Sr9Ta13Zn33Ru3O18 (space group P2/m) by ML-r2SCAN -> bulk modulus B$_{0}$ 114 GPa